NdSeO3Br in No. 129 by ML-r²SCAN+rVV10 → conduction-band effective mass 0.6 m₀
GeAsSbTe glass (atomic ratio Ge:As:Sb:Te = 25:9:31:35) by ML-r²SCAN+D3 (remark: a learned potential made the glass) → ΔE_form 0.1 eV per atom
La8Ge5Te in No. 82 by ML-r2SCAN → E_f -1.1 eV per atom
amorphous NbScO4 on SiGe by ML-r²SCAN with hybrid band edges (remark: a learned potential made the glass; this method failed a lab check) → conduction-band offset (insulator minus the semiconductor) 0.9 eV
SiH26C20 in C2/c by ML-r2SCAN → r2SCAN electronic dielectric constant 2.6
Fm-3m Pt(100) on Pmc21 AlInN2(100) [wurtzite (11-20)] by ML-r²SCAN+rVV10 with HSE06 band edges (remark: this method failed a lab check) → Schottky barrier Φ_n 1.0 eV
C4H10N12O2 in Cc by ML-r²SCAN+rVV10 → conduction-band effective mass 11 m₀
Cs5La4Si4O16F in No. 82 by ML-r2SCAN (remark: without LO-TO splitting) → top zone-centre optical mode 939 cm⁻¹
CsPrSeCl2 in No. 62 by ML-r²SCAN+rVV10, without spin-orbit coupling, averaged at 300 K, over all directions → average hole effective mass 1.9 m₀
sodium titanium selenide Na2TiSe3 in No. 12 by ML-r²SCAN+rVV10 (remark: without LO-TO splitting) → top zone-centre optical mode 277 cm⁻¹
calcium chromium aluminum phosphide Ca2Cr6AlP in No. 65 by ML-r2SCAN → modulus of rigidity 45 GPa
K2GeSe3 in No. 2, Ca_Se center by ML-r²SCAN+rVV10 with HSE06 band edges (remark: further charges may be stable) → transition level ε(0/-) measured from the VBM 2.1 eV
Nb3GeC in Cmcm, (150) surface by ML-r2SCAN → OH adsorption energy (r2SCAN) -1.9 eV
SrCuH3 in Cmc21, Li on Sr's site by ML-HSE06 (remark: further charges may be stable) → transition level ε(0/-) measured from the VBM 0.3 eV
Ag in P63/mmc, dilute Si solute by ML-r2SCAN → solution energy relative to the elemental solute 0.8 eV
Ba3MgSeS3 in No. 12 by ML-r²SCAN+rVV10 → E_f -2.2 eV per atom